# Output of a DFT surrogate for real and hypothetical materials (not calculations)

NaPrMnWO$_6$ (P2$_1$) was studied in ML-HSE06, where its clamped-ion dielectric permittivity ε(∞) equals 4.23.
a-Ge$_{0.64}$Mg$_{0.36}$O$_{1.64}$ was studied in an ML model of a learned potential, where its mass per unit volume equals 3.46 g cm⁻³.
Within ML-r2SCAN, the (02-21) surface of Sr2Rh16Ga (R3m) is found to have a surface energy σ of 1.85 J/m2.
Pr$_7$CrTa$_8$O$_{32}$ (C2) was studied in ML-r2SCAN, where its formation energy from the elements equals -3.44 eV atom⁻¹.
Within ML-r²SCAN+rVV10, Ir2Bi2Nb (P-6) is found to have a bulk elastic modulus of 83 GPa.
CuTa (R$\bar{3}$m) was studied in ML-PBEsol, where its formation energy from the elements equals 0.04 eV atom⁻¹.
A neutral Co vacancy (VCo) in Ti$_2$FeCo$_9$Si$_6$ (F222) (Co-rich) was studied in ML-r2SCAN, where its ΔE$_f$ equals 0.61 eV.
InGaAs (6.25% In)/HgCdS (62.5% Hg), coherently strained to (001)-oriented Hg$_{0.1875}$Cd$_{0.8125}$S was studied in ML-HSE06 + spin-orbit coupling (remark: this method failed a lab check), where its valence band discontinuity ΔE$_v$ (positive if higher in In$_{0.0625}$Ga$_{0.9375}$As) equals 0.84 eV.
Sc on Mg's site in Ba7Sr8CaMg8As16 (P212121) was studied in ML-DD-RSH-CAM (remark: further charges may be stable), where its E(+/0) - E$_{VBM}$ equals 1.49 eV.
Within ML-r2SCAN, LaY3S6 (P21/m) (at 300 K) is found to have a lattice thermal conductivity κ$_l$ in the absence of isotopic disorder of 3.5 W/(m·K).
Within ML-HSE06, TiGaBr$_4$ (I$\bar{4}$) is found to have a clamped-ion dielectric permittivity ε(∞) of 3.95.
vanadium monophosphide (VP) (P6$_3$/mmc) was studied in ML-r²SCAN+rVV10, quasi-harmonic to first order, where its mean linear thermal expansion coefficient at 300 K from r2SCAN equals 8.2 ppm/°C.
Within ML-r²SCAN+rVV10 with HSE06 band edges, Y(0001) on ThO2(111) (fluorite structure) is found to have an electron barrier height of 1.29 eV.
Within ML-r²SCAN+rVV10, Cs2NbI4Br2 (C2/m) is found to have a m$_e$* of 2.8 m_0.
CuBe$_2$CoO$_4$ (P$\bar{3}$m1) was studied in ML-r²SCAN+U, where its estimated E$_{gap}$ equals 2.39 eV.
Within ML-r²SCAN+rVV10 with HSE06 band edges, the cubic PbSe(111)/fluorite ThO$_2$(111) interface is found to have a valence band discontinuity ΔE$_v$ (positive if higher in PbSe) of 3.03 eV.